Estimates, from a fitted model

Columns: ML-estimated band gap [electronvolts]; ML-estimated microhardness [HV]; ML-estimated thermal conductivity [W/(m K)]
Cs3Ta2As0.97Ge0.03S11 2.1, 139, 0.74
Sr1.1La0.9VPdO6 1.7, 608, 2.2
Cs2Ge3S8Sr 3.2, 195, 0.71
Sr0.03Ca2.97N2 1.7, 477, 3.7
Zr0.5Ti0.5SnSe3 0.74, 141, 0.77
Lu2Se4Sr 2.3, 266, 1.8
PrZn0.3Ca0.7AsO 1.9, 588, 2.1
Au7ISe5Zr 1.1, 103, 0.63
Bi5KSe9Sr 0.59, 106, 0.54
Bi1.94Y0.06S3 1.2, 137, 0.78
BiCoTi 0.77, 520, 14
AuK 1.8, 52, 4.9
Cu2GeIn2Se6 1.3, 255, 1.6
Tl0.97Li0.03H6Ge3NO5 (space group P21/c) 3.4, 176, 1.0
Sn0.35Al0.65O2 5.0, 1322, 15
PrRuO3 0.33, 1127, 3.3